Estimates for ideal, clean interfaces

We ran estimated r2SCAN+rVV10 on P21/m ZrS3(001) on Pnma Sr3GeO(100) and found that its work of separation (WoS) is 1.3 J m⁻².
We ran estimated r2SCAN+rVV10 on the orthorhombic NiSi(001)/tetragonal TiAl(001) interface and found that its work of separation (WoS) is 4.71 J m⁻².
We ran estimated r2SCAN+rVV10 on the cubic RuAl(100)/antiperovskite Na₃OCl(100) interface (remark: this method failed a lab check: work of separation) and found that its work of separation (WoS) is 1.99 J m⁻².
When the cubic YMg(100)/orthorhombic MoO₃(100) interface is calculated with estimated r2SCAN+rVV10 (remark: this method failed a lab check: work of separation), the work of separation (WoS) is 5.95 J m⁻².
When the cubic BaMoO₃(100)/CsCl-type ThTe(110) interface is calculated with estimated r2SCAN+rVV10, the work of separation (WoS) is 2.13 J m⁻².
When the orthorhombic YSi(111)/γ-Bi₂MoO₆(100) interface is calculated with estimated r2SCAN+rVV10 (remark: this method failed a lab check: work of separation), the work of separation (WoS) is 1.61 J m⁻².
When the orthorhombic CaTi₂O₄(001)/cubic RbCl(100) interface is calculated with estimated r2SCAN+rVV10 (remark: this method failed a lab check: work of separation), the work of separation (WoS) is 0.83 J m⁻².
When the orthorhombic CaAg(010)/rhombohedral KLaTe₂(10-14) interface is calculated with estimated r2SCAN+rVV10 (remark: this method failed a lab check: work of separation), the work of separation (WoS) is 0.7 J m⁻².
When the cubic VN(100)/tetragonal Ga₂Te₅(121) interface is calculated with estimated r2SCAN+rVV10 (remark: this method failed a lab check: work of separation), the work of separation (WoS) is 0.79 J m⁻².
When P2/c YTaO4(001) on Fm-3m CaF2(110) is calculated with estimated r2SCAN+rVV10, the work of separation (WoS) is 1.04 J m⁻².
We ran estimated r2SCAN+rVV10 on a film of Mg(0001) on SrMoO₄(001) (remark: this method failed a lab check: a work of adhesion's change between two substrates) and found that its interfacial cleavage energy is 0.54 J m⁻².
We ran estimated r2SCAN+rVV10 on the trigonal Hf₂N₂S(01-11)/monoclinic MgMoO₄(110) interface and found that its work of separation (WoS) is 0.86 J m⁻².
When the cubic Mo₃Si(100)/orthorhombic Zr₃AlN(021) interface is calculated with estimated r2SCAN+rVV10, the work of separation (WoS) is 4.01 J m⁻².
When the hexagonal WC(10-11)/orthorhombic BaAg₂(011) interface is calculated with estimated r2SCAN+rVV10, the work of separation (WoS) is 1.81 J m⁻².
When the 1T-PdTe₂(0001)/orthorhombic Mo₂C(101) interface is calculated with estimated r2SCAN+rVV10, the work of separation (WoS) is 2.58 J m⁻².
We ran estimated r2SCAN+rVV10 on Pnma LaScO3(001) on C2/m Gd3BiO3(100) and found that its work of separation (WoS) is 1.79 J m⁻².